Estimates, from a fitted model

# ML-estimated Young modulus [GPa]; ML-estimated highest phonon frequency [cm^-1]; ML-estimated atomic volume [Å³ per atom]
Ti0.52V0.48C | 479 710 9.7
Na0.96Li0.04 | 4.93 190 39
ScCuAsO | 101 500 14.3
HfV2S7 | 48.2 470 20
CoMnPt | 210 250 13.6
Al0.88Pt3.12 | 233 250 14.6
Ti3Si3Cr | 268 480 14.3
Ti0.2V0.8C | 473 720 9.5